Values estimated by a neural network for possibly hypothetical materials.

* Ni3Zn2Sc2 [R-3m]: ML-DFT (r2SCAN) transverse sound velocity 2.55 km/s
* La4CuGe8 [Pmm2]: ML-DFT (r2SCAN) transverse sound velocity 2.60 km/s
* Np2AsPS2 [Imm2]: ML-DFT (r2SCAN) transverse sound velocity 2.47 km/s
* NiAlSiSe4 [I-4]: ML-DFT (r2SCAN) transverse sound velocity 2.23 km/s
* Au7Sn3 [C2/m]: ML-DFT (r2SCAN) transverse sound velocity 0.960 km/s
* K3Rb2Cd3Sn6Cl23 [I4/mcm]: ML-r²SCAN+rVV10 transverse sound velocity 1.71 km/s
* LaCeLu2Zn11B2 [Fddd]: ML-DFT (r2SCAN) transverse sound velocity 2.62 km/s
* As4SnS7 [P-3m1]: ML-r²SCAN+rVV10 transverse sound velocity 2.51 km/s
* SrLaAu [P4/nmm]: ML-DFT (r2SCAN) transverse sound velocity 1.29 km/s
* Y2Cu3 [C2/m]: ML-DFT (r2SCAN) transverse sound velocity 1.82 km/s
* Ru2Zn3Sn2 [Pnma]: ML-DFT (r2SCAN) transverse sound velocity 2.69 km/s
* NbZn2Ga2Ir4Pd11 [Cmcm]: ML-DFT (r2SCAN) transverse sound velocity 2.38 km/s
* Sc2Nd2Ge3 [Cmcm]: ML-DFT (r2SCAN) transverse sound velocity 2.88 km/s
* Ca6CuIn5 [Cmmm]: ML-DFT (r2SCAN) transverse sound velocity 2.17 km/s
* Na2YAs3Se9O2 [P-1]: ML-DFT (r2SCAN) transverse sound velocity 1.57 km/s
* Mg4Pt2GaSi [P-6m2]: ML-DFT (r2SCAN) transverse sound velocity 3.00 km/s
* MgAl6O10 [Cm]: ML-DFT (r2SCAN) transverse sound velocity 5.60 km/s
* YMo2Fe9 [R-3m]: ML-DFT (r2SCAN) transverse sound velocity 3.31 km/s
* Ba5CoSi2P3Ru4 [Cmcm]: ML-r²SCAN+rVV10 transverse sound velocity 2.16 km/s
* Rb6Mg9I8Cl16 [Cm]: ML-r²SCAN+rVV10 transverse sound velocity 1.74 km/s
* ZnCuSeSO10 [R3m]: ML-DFT (r2SCAN) transverse sound velocity 2.78 km/s
* K4Ni2Se2O11 [P-4m2]: ML-r²SCAN+U transverse sound velocity 2.64 km/s
* Cd9O2S7 [P21]: ML-r²SCAN+rVV10 transverse sound velocity 1.79 km/s
* NaPrW2O8 [P-1]: ML-DFT (r2SCAN) transverse sound velocity 2.37 km/s